formula	symmetry	case	theory	remark	result
As1 In2 O8 V1	R3	-	ML-DFT-HSE06	-	predicted Eg 4.48 eV
lanthanum phosphide La3P2	P-3m1	(0001) surface	ML-r2SCAN+D4	-	specific surface energy 0.64 J/m^2
mercury zinc sulfide HgZn2S3	Fdd2	mercury-site lithium, under the most favorable growth conditions for the defect	ML-r2SCAN with HSE06 band edges	further charges may be stable	energy of defect formation with the Fermi level at the gap centre 0.00 eV
nickel palladium fluoride Ni2PdF8	C2/m	-	ML-DFT-HSE06	-	predicted Eg 3.17 eV
scheelite-type hafnium germanate (001) covered by cadmium(0001)	-	-	ML-r2SCAN+rVV10 with HSE06 band edges	-	Schottky barrier Φn 1.26 eV
anosovite-type tantalum(V) nitride (001)/cubic barium fluoride (111)	-	-	ML-r2SCAN+rVV10 with HSE06 band edges	-	band offset VBM(Ta3N5) − VBM(BaF2) 4.72 eV
Au with Cd in solid solution (800 K)	-	-	ML-DFT-r2SCAN	-	Gibbs energy of GB segregation -0.22 eV
AlGaN (43.75% Al)/In0.125Al0.375Ga0.5N interface, (0001) orientation, at the in-plane lattice constant of AlN	-	-	ML-HSE06 + SOC	this method failed a lab check	band offset CBM(In0.125Al0.375Ga0.5N) − CBM(Al0.4375Ga0.5625N) -0.55 eV
LaCuOS	P4/nmm	S vacancy	ML-DD-RSH-CAM	further charges may be stable	(1+/0) level relative to the valence band maximum 1.07 eV
zirconium erbium nitride Zr4Er2N	I4_1/amd	neutral erbium monovacancy, in the erbium-rich limit	ML-DFT-r2SCAN	-	ΔEf 2.87 eV
tetragonal Ta2Ni(101) deposited on orthorhombic ruthenium diantimonide (010)	-	-	ML-r2SCAN+rVV10	this method failed a lab check	work per unit area to separate the interface into two free surfaces 3.15 J/m^2
bismuth copper yttrium selenide Bi2CuYSe5	Cmc2_1	-	ML-r2SCAN+rVV10	-	effective hole mass 0.89 m_e
indium scandium nitride InSc7N8	Cm	nitrogen on the indium site	ML-DFT-HSE06	further charges may be stable	(1+/0) level relative to the valence band maximum 0.86 eV
yttrium dodecaboride in contact with c-BN(001)	-	-	ML-DFT-r2SCAN	-	specific interface energy γi 2.67 J/m^2
intermetallic La4MgFe2Ni	Pm-3m	-	ML-DFT-r2SCAN	-	predicted Eg 0.00 eV
intermetallic Ce2Mn4GaAl3	P42_12	-	ML-DFT-r2SCAN	-	unscreened plasma frequency 1.44 eV
intermetallic YRh2Pt3	Cmmm	-	ML-DFT-r2SCAN	-	elastic shear modulus 91 GPa
As28Sb7Te65 glass	-	-	an ML model of a learned potential	-	ρ_mass 5.64 g/cm^3
cesium tungsten sulfide Cs2WS4	I-42m	cesium-site calcium	ML-r2SCAN+rVV10 with HSE06 band edges	further charges may be stable	(0/1-) level relative to the valence band maximum 3.18 eV
yttrium nickel silicide YNiSi	Pnma	(100) surface	ML-DFT-r2SCAN	-	work function 2.43 eV
(Nb2O5)0.87(Bi2O3)0.13 glass	-	-	ML-r2SCAN+rVV10	a learned potential made the glass	formation energy per atom -2.71 eV per atom
Sc4GeSeS2	P2/m	(110) surface	an ML model of the study of adsorption in HSE06+D4 (starting from r2SCAN's structures)	-	energy of adsorption of oxygen from D4-corrected HSE06 -1.21 eV
strontium zirconium silicide Sr3Zr2Si9	C2/c	migration of the silicon interstitial, path: the easiest	ML-r2SCAN on a learned potential's paths	-	migration barrier 0.74 eV
monolayer MoTe2 on AuIn2(111)	-	-	ML-r2SCAN+rVV10 with HSE06 band edges	this method failed a lab check	Schottky barrier Φn 0.53 eV